Surrogate-model predictions for known or invented materials.

SiAsO in Pnna, T/K = 300; ML-r2SCAN+rVV10; isotopically pure lattice thermal conductivity 11 W/m·K
AuScOSe in P2221, at 300 K; ML-r2SCAN; isotopically pure lattice thermal conductivity 2.2 W/m·K
CdTe in P6422, at 300 K; ML-r2SCAN+rVV10; isotopically pure lattice thermal conductivity 1.1 W/m·K
In₂Se₅ (indium selenide) in C2/m, temperature: 300; ML-r2SCAN+rVV10; isotopically pure average lattice thermal conductivity at 300 K (r2SCAN, BTE) 2.1 W/m·K
Sr₄Ba₆CN₂F₁₈ in P1̄, T/K = 300; ML-r2SCAN; isotopically pure lattice thermal conductivity 1.1 W/m·K
Ti2AgMoF12 in P-1, at 300 K; ML-r2SCAN+U; isotopically pure lattice thermal conductivity 1.1 W/m·K
LaAl₂As₃ (lanthanum aluminum arsenide) in Cc; ML-r2SCAN; isotopically pure average lattice thermal conductivity at 300 K (r2SCAN, BTE) 2.8 W/m·K
Sc₁₃Zr₈Y₃CsN₂₇ in P4̄m2, T/K = 300; ML-r2SCAN; isotopically pure lattice thermal conductivity 9 W/m·K
CdNi₂S₃ (cadmium nickel sulfide) in Pc, T/K = 300; ML-r2SCAN; isotopically pure lattice thermal conductivity 4 W/m·K
LaY₃Cd₁₂Sb₁₂ (lanthanum yttrium cadmium antimonide) in R3̄, T/K = 300; ML-r2SCAN+rVV10; isotopically pure lattice thermal conductivity 0.7 W/m·K
Ba₂GeSi₃O₁₀ in P2₁; ML-r2SCAN; isotopically pure average lattice thermal conductivity at 300 K (r2SCAN, BTE) 1.4 W/m·K
Nb₄TiGe₄As₂O₁₇ in P2₁2₁2₁, T/K = 300; ML-r2SCAN; isotopically pure lattice thermal conductivity 2.3 W/m·K
W₂VSe₂S₂ in P1̄, T/K = 300; ML-r2SCAN+rVV10; isotopically pure lattice thermal conductivity 14 W/m·K
Al₂KO₂N in Amm2; ML-r2SCAN+rVV10; isotopically pure average lattice thermal conductivity at 300 K (r2SCAN, BTE) 8 W/m·K
perovskite bismuth indate in Pna2₁, T/K = 300; ML-r2SCAN+rVV10; isotopically pure lattice thermal conductivity 3 W/m·K
Ca₂BiCoO₆ (calcium bismuth cobalt oxide) in Cmc2₁, T/K = 300; ML-r2SCAN+U; isotopically pure lattice thermal conductivity 2.9 W/m·K
RaCa3O4 in P-1, at 300 K; ML-r2SCAN; isotopically pure lattice thermal conductivity 2.5 W/m·K
Zn₂MgSe₂S in Cmc2₁, T/K = 300; ML-r2SCAN; isotopically pure lattice thermal conductivity 12 W/m·K
Ba₂TaF₉ (barium tantalum fluoride) in P6̄2m; ML-r2SCAN; isotopically pure average lattice thermal conductivity at 300 K (r2SCAN, BTE) 1.0 W/m·K
Bi₂Ca₅Te₂S₆ in P3̄m1; ML-r2SCAN+rVV10; isotopically pure average lattice thermal conductivity at 300 K (r2SCAN, BTE) 3.2 W/m·K
MnPtS4 in C2/m, at 300 K; ML-r2SCAN+rVV10; isotopically pure lattice thermal conductivity 39 W/m·K
Fe2MoO4 in Pnma, at 300 K; ML-r2SCAN+U; isotopically pure lattice thermal conductivity 4 W/m·K
K₃Ce₃PaS₈ (potassium cerium protactinium sulfide) in R3̄m; ML-r2SCAN; isotopically pure average lattice thermal conductivity at 300 K (r2SCAN, BTE) 2.3 W/m·K
diniobium pentoxide in P2₁/m, T/K = 300; ML-r2SCAN+rVV10; isotopically pure lattice thermal conductivity 7 W/m·K